Estimated by a model fitted to DFT

ferroelectric orthorhombic hafnium(IV) oxide, Fe(Hf)-Cd(Hf) pair by estimated HSE06 (remark: shallow levels aren't counted) → (3−/4−) level's depth below the conduction band minimum 2.34 eV
3C-carborundum, P(Si)-Cl(C) pair by surrogate HSE06 (remark: shallow levels aren't counted) → (2+/+) level relative to the valence band maximum 2.04 eV